ML-r2SCAN gives NdSbO4 (C2/c, no. 15) (remark: without LO-TO splitting) a highest zone-center phonon frequency of 732 cm⁻¹. ML-r2SCAN gives CuCr4VSe8 (F-43m, no. 216) a shear modulus of 33 GPa. ML-r2SCAN predicts that the (10-1) surface of Ce3Fe10Ni6Hg9 (Pm) has a surface energy of 1.0 J/m². ML-r2SCAN+rVV10 gives a film of monoclinic CuAl(001) on rhombohedral SrSn2As2(0001) (remark: this method failed a lab check) a work of separation of 1.2 J/m². ML-r2SCAN predicts that CaNiPtO4 (C2/c, no. 15) has a mean electron effective mass of 1.6 electron masses. ML-r2SCAN gives CdSbS2Cl (P-1, no. 2) a shear modulus of 14 GPa. ML-r2SCAN gives a neutral nitrogen monovacancy in AlSiCN (P3m1, no. 156) (N-rich) a formation energy of 6.1 eV. ML-r2SCAN with HSE06 band edges predicts that an oxygen monovacancy in CaSr2GaO4F (I4/mcm, no. 140) (remark: further charges may be stable) has a transition level above valence band (+1/0) of 2.9 eV. ML-r2SCAN+rVV10 with HSE06 band edges gives tin substituting for indium in InAl4Sb5 (Imm2, no. 44) (remark: further charges may be stable) a transition level above valence band (0/-1) of 1.4 eV. ML-r2SCAN predicts that InSbSe (Pbam, no. 55) (at 300 K) has an isotopically pure lattice thermal conductivity of 3 W/(m K). ML-r2SCAN+rVV10 predicts that a film of hexagonal Cr2AlC(0001) on cubic TaN(100), coincidence cell 2 (remark: this method failed a lab check) has a work of separation of 3.7 J/m². ML-DD-RSH-CAM predicts that F on O's site in MgO (P63mc) (remark: further charges may be stable) has a transition level above valence band (0/-1) of 7.5 eV. ML-r2SCAN predicts that PbZrF6 (201) (Cmme, no. 67) has an ionization potential of 8.6 eV. ML-r2SCAN+rVV10 gives W(110) bonded to HfN(001) (rock salt structure) (remark: this method failed a lab check) a work of separation of 3.8 J/m². an ML model of the study of adsorption in HSE06+D4 (starting from r2SCAN's structures) gives TcMn2C (210) (Pnma, no. 62) an adsorption energy of Cl by HSE06+D4 of -2.0 eV. ML-r2SCAN+rVV10 and HSE06 predicts that Pr6MoO12 (R-3) has a static dielectric constant of 28. ML-r2SCAN predicts that the (0001) surface of Pd2HfO6 (P-3m1) has an ionization potential of 8.0 eV. ML-r2SCAN+rVV10 with HSE06 band edges predicts that Na(110) bonded to TiO2(101) (anatase structure) has an electron barrier of -0.1 eV. ML-r2SCAN+rVV10 gives Sc2Ni2Ga (P4/mbm) a formation energy of -0.6 eV per atom. ML-HSE06 predicts that K2PbZrSe4 (P2/m, no. 10) has a predicted band gap of 0.8 eV. ML-r2SCAN predicts that CaVGe (001) (I4/mmm, no. 139) has an adsorption energy of N by r2SCAN of -0.2 eV. ML-r2SCAN with hybrid band edges gives 4H-SiC covered by a-Ta0.7Lu0.3O2.2 (remark: a learned potential made the glass; this method failed a lab check) an electron barrier of 0.4 eV. ML-r2SCAN+U predicts that Ba2Ti8Mn3Fe3O24 (Im-3) has a formation energy of -2.9 eV per atom. ML-r2SCAN+rVV10 gives a film of cubic Gd2Ti2O7(100) on cubic KZnF3(100) (remark: this method failed a lab check) a work of separation of 1.5 J/m². ML-r2SCAN gives Yb6Cu2Rh3AuO3 (P2/m, no. 10) a shear modulus of 47 GPa. ML-r2SCAN+rVV10 predicts that the AlSe bilayer (remark: this method failed a lab check) has a work of separation of 0.22 J/m². ML-r2SCAN+rVV10 predicts that amorphous Sn40In30Al20Zn10 oxide (remark: a learned potential made the glass) has a Young's modulus of 123 GPa. ML-r2SCAN+U gives CaCu2V2O8 (P2/m, no. 10) a hole mass of 7 m_e. ML-r2SCAN+rVV10 gives KIrP (111) (Cmce, no. 64) a work function of 2.8 eV. ML-r2SCAN+D3 gives a-Ge0.2Sb0.07Te0.73 (remark: a learned potential made the glass) a formation energy of 0.1 eV/atom. ML-r2SCAN predicts that Sc2Ti5WN8 (001) (C2/m, no. 12) has a work function of 3.2 eV. ML-r2SCAN gives Ti2NbV (100) (Fm-3m, no. 225) a surface energy of 2.0 J/m².